| compound | space group | method | sunlight absorbed by an opaque piece [%] |
|---|---|---|---|
| Cu4Au4Si | I4/mmm, #139 | ML-DFT (r2SCAN) | 25 |
| Ca2Hf | C2/m, #12 | ML-DFT (r2SCAN) | 42 |
| La2Sc13Al10Cu2Ru | R3 | ML-DFT (r2SCAN) | 42 |
| Hf6GaBi2 | P-62m | ML-DFT (r2SCAN) | 46 |
| YSn4 | I4/mmm | ML-DFT (r2SCAN) | 28 |
| La8Rh3Au3N | R-3m, #166 | ML-DFT (r2SCAN) | 47 |
| Nb12In3Sb | I-42m, #121 | ML-DFT (r2SCAN) | 39 |
| Ca2Ag6Al | P-3m1 | ML-DFT (r2SCAN) | 21 |
| MgS2Zn2Ga2 | C2/m, #12 | ML-DFT (r2SCAN) | 52 |
| Ta2Ti2Sb3P | P-4m2 | ML-DFT (r2SCAN) | 46 |
| Zn7Ga6Cu12Ir3 | Cmmm, #65 | ML-DFT (r2SCAN) | 31 |
| Y4Sn2C | I4/mmm | ML-DFT (r2SCAN) | 54 |
| YPd6Ga | P4/mmm | ML-DFT (r2SCAN) | 42 |
| Sc3Pd4Al | P4/mmm | ML-DFT (r2SCAN) | 37 |
| Ca3InNi3Ag2Sn6Au5 | I4/m, #87 | ML-DFT (r2SCAN) | 37 |
| LaMg3Ga2PdRh4 | R-3, #148 | ML-DFT (r2SCAN) | 40 |
| Hf3Pd4P4 | P6/mmm, #191 | ML-DFT (r2SCAN) | 49 |
| Ti3AlNi12Pd8 | P-3m1, #164 | ML-DFT (r2SCAN) | 34 |
| NiAg6Zn5 | Immm | ML-DFT (r2SCAN) | 21 |
| Ca2GeSi6 | P-3m1 | ML-DFT (r2SCAN) | 52 |
| Ta2Fe3Ga | P6_3/mmc, #194 | ML-DFT (r2SCAN) | 40 |
| Ba2SrPt2 | C2/m | ML-DFT (r2SCAN) | 58 |
| CoSn2Al9 | P4/mmm | ML-DFT (r2SCAN) | 24 |
| Ho2MgRu2Si3 | Cmcm, #63 | ML-DFT (r2SCAN) | 49 |
| Sr2Zn5Ga3 | P-4m2, #115 | ML-DFT (r2SCAN) | 34 |
| Mg14AgGa | P-6m2 | ML-DFT (r2SCAN) | 12 |
| Sr2CaAg2Ga7 | R-3m, #166 | ML-DFT (r2SCAN) | 32 |
| NiIrCuGa | Pmmm, #47 | ML-DFT (r2SCAN) | 38 |
| Zn6Co6CuNiSnPd | R-3m, #166 | ML-DFT (r2SCAN) | 38 |
| NiLiAs2 | P-3m1, #164 | ML-DFT (r2SCAN) | 44 |
| PbPuTe2 | R-3m, #166 | ML-r2SCAN+rVV10 | 65 |
| Mn2GaSi | Pmc21 | ML-DFT (r2SCAN) | 46 |